Estimates only: a machine-learned model predicted what each named method would give, and no value below is a calculation or measurement. Some random noise has been added.

For Be on a host lattice site placed at the Os-on-Si(111) interface (remark: an idealized interface), the segregation energy (dopant energy at the best interface site minus that inside the semiconductor) expected from estimated r2SCAN is -1.9 eV.
Result for TiN(001) on TiSi₂(001) (C49 type) with 11.6 Ti atoms per square nanometre between them (remark: this method has passed no lab check, and failed one on pairs that react), estimated r2SCAN+rVV10 level, work of separation (relaxed separated slabs minus the joined interface, per unit area, with the impurity on its preferred side): about 4.0 J/m2.
What does estimated r2SCAN give for the bulk-to-interface transfer energy (dopant energy at the best interface site minus that in the semiconductor) of one Al atom in an interstitial position sitting between the Y₅Ge₃ film and the Si(111) surface (remark: an idealized interface)? -2.6 eV.
Note that the estimated r2SCAN relaxed film-substrate work of separation for an overlayer of Na(110) on ruthenium diboride-type OsB₂(110) with C at 9.0 atoms per nm² at the buried interface (remark: not checked against measurements) is 0.82 J/m2.
For P on Ge's site next to interstitial Pt in diamond-cubic Ge (Fd-3m), the estimated HSE06 binding energy (neutral pair from neutral constituents, > 0 is attractive) is about 0.62 eV.
Based on estimated HSE06, the total binding energy (fully separated minus clustered, neutral charge states throughout) for a complex of one vacancy and one B and three Te on adjoining lattice sites in Si is estimated at about 9.3 eV.
According to estimated r2SCAN+rVV10, the relaxed film-substrate work of separation for Na(110) deposited over F at 1.50 monolayer coverage on Ru-terminated caesium chloride-type RuSi(111) (remark: this method has passed no lab check, and failed one on pairs that react) equals 1.3 J/m2.
In the estimated HSE06 description of a Si_O-F_O pair in rutile germanium dioxide (P4_2/mnm), the binding energy (energy cost of separating the pair) for neutral defects is about 0.80 eV.
The estimated r2SCAN number for the bulk-to-interface transfer energy (dopant energy at the best interface site minus that in the semiconductor) of In occupying one Ge site where V₃Ge (relaxed from COD 1538974) meets Ge(110) (remark: an idealized interface) is -0.49 eV.
If you need the binding energy (positive if they attract) (between neutral defects) for Hf on a lattice site next to Ge on a lattice site (Hf_Si–Ge_Si) in diamond cubic Si (#227), estimated HSE06 gives 0.4 eV.
Applied to Pt on Ga's site next to S on Sb's site in zinc-blende GaSb (F-43m), estimated HSE06 gives the binding energy (positive if they attract) (between neutral defects) as 0.5 eV.
The estimated HSE06 binding energy (energy cost of separating the pair) for neutral pair from neutral constituents for a hydrogen–copper defect pair (H_S–Cu_i) in 2H-tungsten disulfide (P63/mmc) is 1.1 eV.
With estimated HSE06, the binding energy of the added interstitial for the In2V cluster in diamond cubic silicon with one Fe atom in an interstitial position attached (remark: all defects neutral) is about 2.55 eV.
Property: binding energy of the complex (neutral pair from neutral constituents, energy released on pairing); system: the Bi(Si)–F(Ge) complex in zinc-blende SiGe (F-43m, alloy with ordered site occupancy); estimated HSE06 value: 2.00 eV.
The estimated HSE06 result for the complex binding energy (neutral defects, > 0 is attractive) of interstitial H next to interstitial Hf in cubic BAs (F-43m) is 1.70 eV.
Estimated segregation energy per dopant atom for the WNi₄ (relaxed from COD 1523560)/Si(111) heterointerface hosting one Ru atom in an interstitial position (remark: an idealized interface) (estimated r2SCAN): about -2.2 eV.
The pair binding energy (neutral defects, positive if bound) obtained with estimated HSE06 for scandium substituting for silicon paired with a zinc interstitial in zincblende GeSi (F-43m, #216, alloy with ordered site occupancy) is 3.6 eV.
